crystal & symmetry & system & method & remark & result \\
\hline
hexagonal LaZn₅(0001) on cubic Si(100), coincidence cell 2 & - & - & ML-r2SCAN+rVV10 & this method failed a lab check & work of separation 2.43 J/m2 \\
WC-type MoP(0001) on cubic MgTe₂(100), coincidence cell 2 & - & - & ML-r2SCAN+rVV10 & this method failed a lab check & work of separation 2.46 J/m2 \\
amorphous (CaO)₀.₇₁(Y₂O₃)₀.₂₉ & - & - & ML-r2SCAN+rVV10 & a learned potential made the glass & Young's modulus of elasticity 85 GPa \\
R-3m PdCoO2(01-12) on P6/mmm VB2(10-12) & - & - & ML-r2SCAN+rVV10 & this method failed a lab check & work of separation 3.14 J/m2 \\
Ti₂AlVO₈ & Pca2₁ & Hᵢ & ML-DD-RSH-CAM & further charges may be stable & (+/0) defect level above the top of the valence band 2.27 eV \\
Cu2ZnGeS4 & I-4 & at 300 K & ML-r2SCAN & - & isotopically pure lattice thermal conductivity 8.6 W/(m K) \\
rhombohedral La₄Ti₃O₁₂(10-14)/cubic AlP(100) & - & - & ML-r2SCAN+rVV10 with HSE06 band edges & - & VBM of La₄Ti₃O₁₂ relative to AlP -2.84 eV \\
NaH₃O₂ & Ibam & Va_O[0], O-rich & ML-r2SCAN & - & ΔE_f 3.82 eV \\